Machine-learning estimates for materials that may not exist (not simulated directly)

formula & method & remark & hole barrier from the first layer into the second [eV] \\
\hline
lead hafnate/SrHf$_{0.75}$Sn$_{0.25}$O$_{3}$ heterojunction (substrate: K$_{0.5}$Ag$_{0.5}$Ta$_{0.75}$Sb$_{0.25}$O$_{3}$(001)) & an ML model of a dielectric-dependent hybrid + spin-orbit coupling & this method failed a lab check & 1.34 \\
LaGa$_{0.75}$Sc$_{0.25}$O$_{3}$/CaSn$_{0.5}$Ge$_{0.5}$O$_{3}$ heterojunction (substrate: AgNbO$_{3}$(001)) & an ML model of a dielectric-dependent hybrid + spin-orbit coupling & this method failed a lab check & 0.53 \\
PbZr0.25Sn0.75O3/PbTi0.75Ge0.25O3 on SrTiO3(001) & an ML model of a dielectric-dependent hybrid + spin-orbit coupling & this method failed a lab check & -0.40 \\
β-Al1.25In0.25Ga0.5O3/β-Al1.5Ga0.5O3 on β-Ga2O3(001) & an ML model of a dielectric-dependent hybrid + spin-orbit coupling & this method failed a lab check & 0.07 \\
lanthanum scandate/barium stannate heterojunction (substrate: SrTiO$_{3}$(001)) & an ML model of a dielectric-dependent hybrid + spin-orbit coupling & this method failed a lab check & 0.77 \\
Sr$_{0.5}$Pb$_{0.5}$Zr$_{0.25}$Hf$_{0.75}$O$_{3}$/LaSc$_{0.25}$Y$_{0.75}$O$_{3}$ heterojunction (substrate: BiScO$_{3}$(001)) & an ML model of a dielectric-dependent hybrid + spin-orbit coupling & this method failed a lab check & 0.71 \\
PbZr0.25Ti0.75O3/CaSnO3 on SrTiO3(001) & an ML model of a dielectric-dependent hybrid + spin-orbit coupling & this method failed a lab check & 1.88 \\
β-Al$_{0.75}$In$_{0.25}$GaO$_{3}$/β-Al$_{0.5}$In$_{0.25}$Ga$_{1.25}$O$_{3}$ heterojunction (substrate: β-Al$_{0.25}$Ga$_{1.75}$O$_{3}$(010)) & an ML model of a dielectric-dependent hybrid + spin-orbit coupling & this method failed a lab check & -0.08 \\